Machine-learning estimates, not calculations

{"formula": "FePt (101) (P4/mmm)/NaO (10-10) (P-62m)", "xc": "ML-predicted r²SCAN+rVV10", "remark": "this method failed a lab check: work of separation", "work of separation [J/m²]": 1.6}
{"formula": "I41md TaAs(001) on P-6m2 ZrTe(10-10)", "xc": "ML-predicted r²SCAN+rVV10", "work of separation [J/m²]": 2.2}
{"formula": "Pt2Si (100) (I4/mmm)/ThP (100) (Fm-3m)", "xc": "ML-predicted r²SCAN+rVV10", "work of separation [J/m²]": 2.2}
{"formula": "Pm-3m AuZn(100) on P4132 Ta3Al2C(100)", "xc": "ML-predicted r²SCAN+rVV10", "work of separation [J/m²]": 3.7}
{"formula": "YScO3 (100) (Pnma)/Ga2AsP (100) (P-4m2) [zincblende (110)]", "xc": "ML-predicted r²SCAN+rVV10", "work of separation [J/m²]": 1.4}
{"formula": "NbIr3 (100) (Pm-3m)/Si3Ge (110) (P-4m2) [diamond structure (100)]", "xc": "ML-predicted r²SCAN+rVV10", "remark": "this method failed a lab check: work of separation", "work of separation [J/m²]": 4.5}
{"formula": "HfTe3 (001) (P21/m)/Rh2P (100) (Fm-3m)", "xc": "ML-predicted r²SCAN+rVV10", "work of separation [J/m²]": 2.3}
{"formula": "NaCl (100) (Fm-3m)/MgMoO4 (110) (C2/m)", "xc": "ML-predicted r²SCAN+rVV10", "work of separation [J/m²]": 0.2}
{"formula": "V (100) (Im-3m)/YGa2 (10-11) (P6/mmm)", "xc": "ML-predicted r²SCAN+rVV10", "work of separation [J/m²]": 3}
{"formula": "NdAlO3 (10-14) (R-3c)/HgF2 (110) (Fm-3m)", "xc": "ML-predicted r²SCAN+rVV10", "work of separation [J/m²]": 2.3}
{"formula": "MoO2 (001) (P42/mnm)/Sc4C3 (100) (I-43d)", "xc": "ML-predicted r²SCAN+rVV10", "remark": "this method failed a lab check: work of separation", "work of separation [J/m²]": 3.4}
{"formula": "I4/mmm In(001) on I41md TaP(001)", "xc": "ML-predicted r²SCAN+rVV10", "work of separation [J/m²]": 3.3}
{"formula": "Cu (100) (Fm-3m)/BiInO3 (110) (Pna21)", "xc": "ML-predicted r²SCAN+rVV10", "remark": "this method failed a lab check: work of separation", "work of separation [J/m²]": 0.9}
{"formula": "Rh2P (111) (Fm-3m)/MgAg (111) (Pm-3m)", "xc": "ML-predicted r²SCAN+rVV10", "work of separation [J/m²]": 2.5}
{"formula": "Pm-3m VIr3(100) on Pnma YScO3(100)", "xc": "ML-predicted r²SCAN+rVV10", "remark": "this method failed a lab check: work of separation", "work of separation [J/m²]": 2.5}
{"formula": "ZrNi3 (10-10) (P63/mmc)/ThN (100) (Fm-3m)", "xc": "ML-predicted r²SCAN+rVV10", "work of separation [J/m²]": 3}
{"formula": "Pnma IrSi(010) on I4/mmm Sr2ZnN2(110)", "xc": "ML-predicted r²SCAN+rVV10", "remark": "this method failed a lab check: work of separation", "work of separation [J/m²]": 2.2}
{"formula": "Pbam Ca2SnO4(010) on Pnma GdGaO3(001)", "xc": "ML-predicted r²SCAN+rVV10", "work of separation [J/m²]": 2.5}
{"formula": "Pd13Te3 (111) (Fd-3m)/TaGe2 (0001) (P6222)", "xc": "ML-predicted r²SCAN+rVV10", "work of separation [J/m²]": 3.4}
{"formula": "HfIr3 (100) (Pm-3m)/LaAlO3 (100) (Pm-3m)", "xc": "ML-predicted r²SCAN+rVV10", "remark": "this method failed a lab check: work of separation", "work of separation [J/m²]": 3}
{"formula": "Rb2Se (110) (Fm-3m)/InGaP2 (100) (P-4m2) [zincblende (110)]", "xc": "ML-predicted r²SCAN+rVV10", "work of separation [J/m²]": 0.7}
{"formula": "V2Se9 (110) (C2/c)/SrO (100) (Fm-3m)", "xc": "ML-predicted r²SCAN+rVV10", "work of separation [J/m²]": 0.5}
{"formula": "SrSn2As2 (0001) (R-3m)/B13C2 (0001) (R-3m)", "xc": "ML-predicted r²SCAN+rVV10", "work of separation [J/m²]": 1.4}
{"formula": "Sc5Si3 (10-10) (P63/mcm)/AlAs (110) (F-43m)", "xc": "ML-predicted r²SCAN+rVV10", "remark": "this method failed a lab check: work of separation", "work of separation [J/m²]": 2.1}
{"formula": "Co (0001)/rutile-structured RuO2 (110)", "xc": "ML-predicted r²SCAN+rVV10", "remark": "this method has passed no lab check, and failed one on pairs that react", "work of separation [J/m²]": 2.8}
{"formula": "R-3m HgIn(10-14) on P-6m2 WC(10-11)", "xc": "ML-predicted r²SCAN+rVV10", "work of separation [J/m²]": 2.3}
{"formula": "LaCu2 (0001) (P6/mmm)/Ti3Al (10-10) (P63/mmc)", "xc": "ML-predicted r²SCAN+rVV10", "work of separation [J/m²]": 3.4}
{"formula": "P63/mmc Zr(0001) on P63/mmc BaAgP(11-20)", "xc": "ML-predicted r²SCAN+rVV10", "remark": "this method failed a lab check: work of separation", "work of separation [J/m²]": 2.2}
{"formula": "Re (0001)/WC-terminated ζ-Fe2N-structured W2C (110)", "xc": "ML-predicted r²SCAN+rVV10", "remark": "this method has passed no lab check, and failed one on pairs that react", "work of separation [J/m²]": 5}
{"formula": "P63/mmc MnSb(10-10) on Pm-3m NbRh3(100)", "xc": "ML-predicted r²SCAN+rVV10", "work of separation [J/m²]": 3.1}
{"formula": "V2MoO8 (010) (Cmm2)/Ag3AsSe3 (11-20) (R3c)", "xc": "ML-predicted r²SCAN+rVV10", "work of separation [J/m²]": 0.6}
{"formula": "Ir3Si4 (100) (Pnma)/RbSmO2 (10-14) (R-3m)", "xc": "ML-predicted r²SCAN+rVV10", "remark": "this method failed a lab check: work of separation", "work of separation [J/m²]": 1.2}